Surrogate-model predictions for possibly hypothetical materials.

When Ge on the Te site (GeTe) in Ga₂GeTe [No. 122] is calculated with ML-r2SCAN with HSE06 band edges (remark: further charges may be stable), the (0/−) defect level above the top of the valence band is 0.03 eV.